Machine-learning estimates for real and hypothetical materials:

a CsSc₂InP₂S₈(303̄1) slab (P6₃/mmc) was studied in ML-r²SCAN+rVV10, where its IP equals 5.22 eV.